cubic La6InS8 (No. 225); ML-r2SCAN+rVV10; daylight through a 10 nm film 83 %
cubic PdAgAl2 (No. 225); ML-r²SCAN; daylight through a 10 nm film 22 %